Surrogate-model predictions

surrogate HSE06 predicts that the Ta_Ga-Ti_Ga pair in β-Ga2O3 [C2/m] has a complex binding energy for total charge +3 of -0.61 eV.

surrogate HSE06 gives substitutional iodine on the nitrogen sublattice beside hafnium on the silicon site in β-Si3N4 [P63/m] a fixed-charge binding energy for Hf_Si(0) + I_N(0) → Hf_Si–I_N(0) of 1.24 eV.